tetragonal Hf2Al3Sb5Ru20 (space group I41/amd) by ML-r²SCAN -> Poisson's ratio ν 0.297
triclinic V2Ge3O11 (space group P1) by ML-r2SCAN+SOC -> spin splitting Δ_CB 0.4 meV
rhombohedral CaSn2As2 (space group R-3m) by ML-r²SCAN -> absorption cross section per particle volume (C_abs/V) for a small sphere immersed in water, 400 to 700 nm 6.78 μm²/μm³
tetragonal ordered Mg0.5Cd0.5SnP2 (space group I-4) by ML-r2SCAN+rVV10 -> vibrational free energy F_vib at T = 1000 K -351 meV atom⁻¹
tetragonal Co5Zn2GeB2 (space group P4/mbm) by ML-r²SCAN -> ε_2^inter(5 eV) 10.9
orthorhombic Ti4InC2 (space group Cmcm) by ML-r²SCAN -> ε_2 at 633 nm 17.0
hexagonal Zr5Ge3 (space group P63/mcm) by ML-r²SCAN -> bulk modulus B 130 GPa
hexagonal Ca4NiIrIn2 (space group P-6m2) by ML-r²SCAN -> energy of the lowest-lying plasmon 10.1 eV
rhombohedral Sr7Hf2Ge2N10 (space group R3) by ML-r²SCAN -> estimated minimum direct band gap with spin-orbit coupling 2.16 eV
rhombohedral SrPtF6 (space group R-3m) by ML-r²SCAN -> minimal lattice thermal conductivity (k_min) 0.804 W m⁻¹ K⁻¹
tetragonal Mn2Nb6Al7Pb (space group P4/nmm) by ML-r²SCAN -> saturation magnetisation μ_0M_s 0.006 T
tetragonal Mn4AlSiGe (space group P4mm) by ML-r²SCAN -> absolute spin polarisation at the Fermi level 0.7 %